Surrogate-model predictions

- HfN(100) (Fm-3m)/HgF<sub>2</sub>(100) (Fm-3m): surrogate r²SCAN+rVV10 (remark: this method failed a lab check: work of separation) work of separation W<sub>sep</sub> 4.07 J/m^2
- CuSe<sub>2</sub>(101) (Pnnm)/Pb(100) (Fm-3m): surrogate r²SCAN+rVV10 work of separation W<sub>sep</sub> 0.71 J/m^2
- MgF<sub>2</sub>(110) (P4<sub>2</sub>/mnm)/TbNiSb(100) (F-43m): surrogate r²SCAN+rVV10 work of separation W<sub>sep</sub> 0.95 J/m^2
- Si<sub>2</sub>N<sub>2</sub>O(100) (Cmc2<sub>1</sub>)/SiGe(110) (F-43m): surrogate r²SCAN+rVV10 work of separation W<sub>sep</sub> 2.93 J/m^2
- TiTe<sub>2</sub>(0001) (P-3m1)/Tm(0001) (P6<sub>3</sub>/mmc): surrogate r²SCAN+rVV10 work of separation W<sub>sep</sub> 2.04 J/m^2
- ZnTe(110) (F-43m)/ScPO<sub>4</sub>(100) (I4<sub>1</sub>/amd): surrogate r²SCAN+rVV10 work of separation W<sub>sep</sub> 0.48 J/m^2
- Ti<sub>3</sub>AlC(100) (Pm-3m)/Cu<sub>3</sub>Au(100) (Pm-3m): surrogate r²SCAN+rVV10 work of separation W<sub>sep</sub> 3.22 J/m^2
- SrNb<sub>4</sub>O<sub>6</sub>(001) (P4/mmm)/Ag<sub>2</sub>SO<sub>4</sub>(001) (Fddd): surrogate r²SCAN+rVV10 (remark: this method failed a lab check: work of separation) work of separation W<sub>sep</sub> 1.4 J/m^2